Crystal  Symmetry  Case  Theory  Remark  Result
Pa₈HfS₁₇  C2/m  -  ML-r2SCAN meta-GGA  -  plasma frequency 0.56 eV
ZnO(0001) with a HfSn overlayer  -  -  ML-r2SCAN meta-GGA  -  interface energy -3.23 J m-2
Zr3Ti4NbNi3Sn  Imma  -  ML-r2SCAN meta-GGA  -  B_0 136 GPa
NaSbS2  P3m1  -  ML-r2SCAN meta-GGA  -  high-frequency dielectric constant ε_∞ 7.94
Ge(001) with an Ag₃Sn overlayer  -  -  ML-r2SCAN meta-GGA  -  interface energy 0.69 J m-2
Pd solute in Mo at 600 K  -  -  ML-r2SCAN meta-GGA  -  free energy of grain boundary segregation -1.17 eV
Ho₂Ni₂Pb  Cmmm  -  ML-r2SCAN meta-GGA  -  shear modulus 32.3 GPa
Ta3V12Sn4SbO48  Cc  -  ML-r2SCAN+U  -  B_0 43.4 GPa
Sr₂Pt₃CuSb₄  P4̄m2  -  ML-r2SCAN meta-GGA  -  predicted VBM–CBM gap 0.00 eV
La₂UO₆  Immm  (112)-oriented surface  ML-r2SCAN meta-GGA  -  valence band maximum below the vacuum level 6.13 eV
Ga₀.₅₆₂₅In₀.₄₃₇₅P/In₀.₀₆₂₅Al₀.₃₁₂₅Ga₀.₆₂₅As interface on a (001) GaAs substrate  -  -  ML-HSE06 with spin–orbit coupling  this method failed a lab check  conduction band discontinuity ΔE_c (positive if higher in In₀.₀₆₂₅Al₀.₃₁₂₅Ga₀.₆₂₅As) 0.00 eV
Sr₂Al₂O₅  Ima2  Cl-on-O substitution, in the growth environment that most promotes this defect  ML-r2SCAN with HSE06 band edges  further charges may be stable  E_form (E_F at midgap) 1.92 eV